## 72WO3-22Al2O3-6.1ZrO2 glass (mol%)
ML-r2SCAN with HSE06's shift results
remark: a learned potential made the glass; this method failed a lab check
estimated band gap energy by the Tauc method: 4.27 eV